These calculated values have been blurred a little, so none is exact

approximate HSE06 gives a Sc_Hf substitution paired with an Y_Hf substitution in monoclinic HfO2 (P21/c) (remark: the host may rearrange around Sc_Hf–Y_Hf(+2); the host may rearrange around Sc_Hf–Y_Hf(+1)) a thermodynamic +2/+1 level above the valence band of 0.61 eV. approximate HSE06 gives an oxygen atom occupying a nitrogen site next to oxygen replacing a nitrogen atom in wurtzite AlN (P63mc) a binding energy (positive if they attract) (Fermi level at mid-gap) of -0.57 eV. approximate HSE06 gives C on the Si site next to C at a Si site in 3C-SiC a binding energy at E_F = the valence band's top of 0.6 eV. approximate HSE06 predicts that the 1NN complex of one B atom in place of a host Si atom with the Sn-on-Si substitution in α-quartz SiO2 (remark: the host may rearrange around B_Si–Sn_Si(+1)) has a +1/0 level, VBM-referenced of 0.48 eV.